AgPbCo6O8 (Pm-3), (211) surface
functional: ML-GGA-PBEsol
E_vac − E_F: 4.6 eV

BaFeCl₄ (#36), (110) surface plane, from the bulk band edges
functional: ML-r²SCAN
IP: 5.5 eV

Cu₃Au(111) on Sn-terminated SrSnO₃(010)
functional: ML-r2SCAN+rVV10 with HSE06 band edges
electron barrier height: 1.1 eV

ordered Ge₀.₃₁₂₅Si₀.₆₈₇₅ (#1), antimony dopant on a germanium site, in the growth environment that most promotes this defect
functional: ML-r2SCAN with HSE06 band edges
remark: further charges may be stable
formation energy (E_F = E_g/2): 0.7 eV